These calculated values have been blurred a little, so none is exact.

For the junction between Si$_{0.28125}$Ge$_{0.59375}$Sn$_{0.125}$ and Ge (substrate: Ge(001)), the CBO (second layer − the first layer) at the approximate HSE06 + SOC level of theory is -0.11 eV.
In approximate r2SCAN+rVV10 with HSE06 band edges, the VBO (bottom layer − the top layer) associated with LaOCl on MoSSe (remark: this method failed a lab check: barrier for holes) is 2.78 eV.
Entry for interfacial F_i in Si$_{0.5}$Ge$_{0.5}$/Si(110) (1.19×10¹⁴ per cm²) (remark: the alloy is an ordered stand-in): approximate r2SCAN meta-GGA interstitial site energy in the bulk-like region of Si, referenced to the main interfacial site = about 0.0 eV.
Estimated binding energy for Fermi energy at the valence band edge (positive if bound) for the Ge$_{\mathrm{Al}}$-Hf$_{\mathrm{Al}}$ associate in 2H-AlN (approximate HSE06 hybrid DFT): about 0.3 eV.
The approximate HSE06 hybrid DFT substitutional impurity energy on the aluminum site in the bulk region of In$_{0.5}$Al$_{0.5}$As, referenced to the principal interface site for Mn replacing Al, Ga or In at the interface of In$_{0.5}$Al$_{0.5}$As grown on (001) In$_{0.5}$Ga$_{0.5}$As (1.44×10¹⁴ per cm²) is 0.06 eV.
Based on approximate r2SCAN+rVV10 with HSE06 band edges, the VBO (bottom layer − the top layer) for a SbI$_{3}$/SnS heterobilayer (remark: this method failed a lab check: barrier for holes) is estimated at about 1.87 eV.
The (−3/−1) defect level above the top of the valence band that approximate HSE06 hybrid DFT assigns to Al on Y's site next to a vacancy of Y in cubic Y2O3 (Ia-3) (remark: the host may rearrange around Al_Y–v_Y(-1)) is about 1.96 eV.
Note that the approximate PBE0 binding energy for (Si$_{\mathrm{Hf}}$-Ti$_{\mathrm{Hf}}$)′ formed from Si$_{\mathrm{Hf}}^{×}$ + Ti$_{\mathrm{Hf}}$′ (positive if bound) for Si on Hf's site next to Ti on Hf's site in monoclinic HfO2 (P21/c) is about 0.25 eV.
Next is the F$_{\mathrm{C}}$-Ti$_{\mathrm{Si}}$ associate in 4H-CSi, where approximate HSE06 hybrid DFT puts the metastable (+1/+2) defect level above the top of the valence band at about 0.9 eV.
For B on Si's site next to Si on Hf's site in HfSiO4 (I41/amd) (remark: the host may rearrange around B_Si–Si_Hf(+2)), the metastable (+1/+2) defect level above the top of the valence band expected from approximate r2SCAN meta-GGA is about -0.17 eV.
Note on a Rh$_{3}$Te$_{2}$/Si(111) Schottky contact (remark: this method failed its lab check): barrier height Φ$_{Bn}$ with approximate r2SCAN with HSE06 band edges is about 0.32 eV.
With the approximate r2SCAN meta-GGA functional, the E(impurity in Ge) − E(impurity in Si) for N in place of Ge or Si at the interface of Ge on Si(111) (1.95×10¹⁴ per cm²) (remark: another sort of site lies lower) works out to about 0.47 eV.
With exchange and correlation described by approximate r2SCAN meta-GGA, the metastable (0/+1) defect level above the top of the valence band for the N$_{\mathrm{O}}$-Nb$_{\mathrm{Hf}}$ associate in monoclinic HfO$_{2}$ is about 0.04 eV.
The CBO (top layer − the bottom layer) obtained with approximate r2SCAN+rVV10 with HSE06 band edges for a GeSe/SnS$_{2}$ heterobilayer (remark: unreliable, as it has next to no gap) is 1.67 eV.
Within approximate HSE06 hybrid DFT, the highest saddle-point energy for solute jumps for diffusion of the Ga$_{\mathrm{Y}}$-V$_{\mathrm{Y}}$ complex in bixbyite O$_{3}$Y$_{2}$ (q=-3) comes to about 1.80 eV.
The metastable (+2/+3) defect level above the top of the valence band for the Cl$_{\mathrm{O}}$-O$_{\mathrm{i}}$ associate in monoclinic O$_{2}$Zr (remark: Cl_O–O_i(+3) has rearranged away from the named sites), according to approximate HSE06 hybrid DFT, is 1.5 eV.
The value we adopt for the approximate HSE06 hybrid DFT metastable (−2/−1) defect level above the top of the valence band of the Sr$_{\mathrm{Hf}}$-Ti$_{\mathrm{Hf}}$ associate in HfO$_{4}$Zr (Pc, an ordered alloy) is about 1.06 eV.
